Estimated by a model fitted to DFT

formula, symmetry, case, method, result
wurtzite AlN, -, substitutional W on the Al site paired with an interstitial H atom at nearest-neighbour distance, surrogate HSE06, binding energy for all-neutral constituents 3 eV
SiC, F-43m, "In_i carrying total charge 0, 3C", ML-estimated r2SCAN, activation energy for migration 2.02 eV
wurtzite GaN, P63mc, Sr_Ga-V_Ga complex, ML-HSE06, binding energy (Fermi level at the conduction band's bottom) -0.55 eV
baddeleyite-type HfO2, -, "extra, interstitial Cu atom next to a N_i interstitial", ML-estimated HSE06, charge-neutral pair binding energy 3.28 eV